Estimates, from a fitted model

# ML-estimated heat of formation [eV/atom]; ML-estimated modulus of elasticity [GPa]; ML-estimated Debye temperature [K]
VSi2Ge (Fm-3m, #225) = -0.24 261 555
HfPd2 = -0.82 132 234
C5Ca4Cu3 (C2/m, #12) = -0.11 73 346
Gd2PbSe4 = -1.61 72 201
GaLiH2SiO5 = -2.23 75 477
TbBrO = -3.27 70 239
ReBr3Cl2 = -0.56 17.9 124
CaF2Te = -2.84 53 251
Co8.89Mo4.11 = -0.03 304 485
CoBr3 = -0.59 23.3 147
Ir3Se4 = -0.30 138 244
CdRh = -0.17 147 289
Ti2As = -0.90 189 395
CaH4O2F2 = -2.07 46.3 410
Sr4Al6SeO16 = -3.15 99 452
Rh14Sr5C10 = -0.25 185 382
Co2Zr6Si3Ge = -0.86 232 422
BiErO3 = -2.56 117 287
In4Sn3Te2Se14 = -0.44 32.5 169
SnGe2 = 0.02 85 289
Ho4Mg2O18Sn2Ti3 = -3.22 214 492
LaLiCs2F6 = -3.62 45.0 240
Cu3SiSe4 = -0.35 65 256
La25GaO39 (I23) = -3.66 127 365
CaH2SO5 = -1.98 55 413
CdGe3Cl14 = -1.11 14.2 156
Ru3Sr2O8 = -1.87 109 358
BaMn2 = 0.10 39.9 184
PbZrSe3 = -1.10 45.6 178
LiCdCl3 = -1.64 30.0 217
TmNdO3 = -3.85 191 405
Ti0.98Mg0.02H1.5 = -0.45 141 618